Rough figures, taken from calculations and perturbed at random

| Compound | Space group | Case | Theory | Remark | Result |
|---|---|---|---|---|---|
| monoclinic ZrO2 | P21/c | Ca on Zr's site next to Si on Zr's site | approximate HSE06 | the host may rearrange around Ca_Zr–Si_Zr(0); the host may rearrange around Ca_Zr(0) | association energy for Fermi level at the host's own trapped hole's level (isolated defects minus complex) 0.68 eV |
| GaAs | F-43m | Zn migration by the interstitial mechanism, zinc-blende, charge +2 | approximate r2SCAN | - | migration barrier for 3D percolation 0.5 eV |
| β-Ga2O3 | C2/m | Mg on Ga's site next to interstitial H | approximate HSE06 | - | association energy for Fermi energy at the conduction band edge (isolated defects minus complex) 0.85 eV |
| ordered Hf<sub>0.5</sub>Zr<sub>0.5</sub>O<sub>2</sub> | Pc, #7 | pair made of tantalum substituting for hafnium and a hydrogen interstitial defect, an ordered alloy | approximate HSE06 | - | (0/2+) transition level above the valence band 3.88 eV |
| 4H-silicon carbide | - | pair made of gallium substituting for silicon and titanium substituting for silicon | approximate HSE06 | - | (1-/0) acceptor level above the valence band -0.18 eV |
| diamond cubic silicon | - | pair made of substitutional gold and a manganese interstitial defect | approximate HSE06 | - | association energy for Au<sub>Si</sub><sup>1-</sup> + Mn<sub>i</sub><sup>1+</sup> ⇌ (Au<sub>Si</sub>-Mn<sub>i</sub>)<sup>0</sup> (isolated defects minus complex) 1.55 eV |
| alpha-quartz silica | P3<sub>2</sub>21, #154 | pair made of fluorine substituting for oxygen and the silicon vacancy | approximate HSE06 | F_O–v_Si(-3) may not be converged; v_Si(-4) may not be converged | association energy for Fermi energy at the conduction band edge (isolated defects minus complex) 1.23 eV |
| 2H-aluminum nitride | - | yttrium substituting for aluminum | approximate HSE06 | - | (0/1+) donor level above the valence band 0.28 eV |
| cubic scandium oxide | - | pair made of nitrogen substituting for oxygen and silicon substituting for scandium | approximate HSE06 | - | association energy for Fermi energy at mid-gap (isolated defects minus complex) 0.48 eV |
| yttrium fluoride | Pnma, #62 | calcium interstitial migration, orthorhombic, doubly positive | approximate r2SCAN | - | [0 1 0] migration barrier 0.41 eV |
| rhombohedral perovskite lanthanum aluminate | - | pair made of hafnium substituting for aluminum and the lanthanum vacancy | approximate HSE06 | - | association energy for Hf<sub>Al</sub><sup>1+</sup> + V<sub>La</sub><sup>2-</sup> ⇌ (Hf<sub>Al</sub>-V<sub>La</sub>)<sup>1-</sup> (isolated defects minus complex) 0.35 eV |
| beta-silicon nitride | - | pair made of phosphorus substituting for silicon and the nitrogen vacancy | approximate HSE06 | P_Si–v_N can rearrange into a lower defect | association energy for neutral pair from neutral constituents (isolated defects minus complex) 4.18 eV |